| Formula | Symmetry | System | Functional | Remark | Result |
|---|---|---|---|---|---|
| amorphous La62Si32Mg6 oxide | - | - | an ML model of a learned potential | - | density 5.13 g/cm³ |
| ζ-Fe2N-structured Mo2C(110) with a CuPd(110) overlayer | - | - | ML-r2SCAN+rVV10 | this method failed a lab check | work of separation 3.75 J/m² |
| Hg0.5625Cd0.4375Te/Hg0.5Mg0.5S0.25Te0.75 heterojunction, (001) orientation, at the in-plane lattice constant of CdTe | - | - | ML-HSE06+SOC | this method failed a lab check | hole barrier from the first layer into the second 0.36 eV |
| triclinic C3H4KNb3OS3(010) slab | P-1, triclinic | from the bulk band edges | ML-r2SCAN+rVV10 | - | ionization energy 4.05 eV |
| monoclinic NiAu2ZrO4 | C2/m, monoclinic | - | ML-r2SCAN+U | - | hole mass 0.84 m_e |
| orthorhombic NbCoAuPt | Pmmm, orthorhombic | - | ML-DFT (r2SCAN) | - | bulk modulus 207 GPa |
| Co(0001) on PdCoO2(01−11) (delafossite structure) | - | - | ML-r2SCAN+rVV10 | this method failed a lab check | work of separation 2.73 J/m² |
| rhombohedral PbSnP4N8(0001) slab | R3m, rhombohedral | - | ML-DFT (r2SCAN) | - | ionization energy 4.99 eV |
| cubic VIr3(111)/monoclinic Y2SiO5(10-1) | - | - | ML-r2SCAN+rVV10 with HSE06 band edges | this method failed a lab check | electron barrier 2.76 eV |
| CdZn3Be4Se8 | P-42m | - | ML-hybrid DFT (HSE06) | - | predicted band gap 3.21 eV |
| monoclinic K2(OH)Cl | P21/m, monoclinic | - | ML-r2SCAN and r2SCAN+rVV10 | - | electronic permittivity 2.23 |
| a-Ge3S74Sb23 | - | - | ML-r2SCAN+rVV10 | a learned potential made the glass | formation energy -0.07 eV/atom |
| triclinic HgSiO3(010) slab | P-1, triclinic | - | ML-DFT (r2SCAN) | - | ionization energy 7.19 eV |
| amorphous Ba0.6Ta0.4O1.6 on 4H-SiC | - | - | ML-r2SCAN with hybrid band edges | a learned potential made the glass; this method failed a lab check | electron barrier 0.21 eV |
| Mg2ZnGeTe4 | I-42m | (001) surface | ML-r2SCAN+rVV10 | - | surface energy 0.39 J/m2 |
| monoclinic Ge4SiSe6 | Cc, monoclinic | gallium incorporated on the germanium sublattice (Ga_Ge) | an ML model of the study of a defect (r2SCAN+rVV10, against HSE06's band edges) | further charges may be stable | defect's formation energy in mid-gap, under the growth that favours it 0.75 eV |
| tetragonal Y4Te2SeO | I4/mmm, tetragonal | - | ML-r2SCAN+rVV10 | - | plasma frequency 2.94 eV |
| NaNbO3/YInO3 heterojunction, (001) orientation, at the in-plane lattice constant of Ba0.5Pb0.5SnO3 | - | - | an ML model of a dielectric-dependent hybrid+SOC | this method failed a lab check | hole barrier from the first layer into the second 0.22 eV |
| monoclinic Ca8PtAg2 | C2/m, monoclinic | - | ML-DFT (r2SCAN) | - | formation energy -0.30 eV/atom |
| a-Si0.5Ba0.4B0.1O1.55 | - | - | ML-r2SCAN with HSE06's shift | a learned potential made the glass; this method failed a lab check | predicted Tauc gap 6.05 eV |
| a-Hf0.6Ba0.4O1.6/GaAs interface | - | - | ML-r2SCAN with hybrid band edges | a learned potential made the glass; this method failed a lab check | electron barrier 1.99 eV |
| Ti-ended 211 MAX-structured Ti2SC(0001) with a Rh(111) overlayer | - | - | ML-r2SCAN+rVV10 | this method failed a lab check | work of separation 5.78 J/m² |
| Cd2OSe | I-42d | - | ML-DFT (r2SCAN) | without LO-TO splitting | highest zone-center phonon frequency 420 cm-1 |
| trigonal ScGaW2O8 | P-3m1, trigonal | - | ML-hybrid DFT (HSE06) | - | electronic permittivity 3.29 |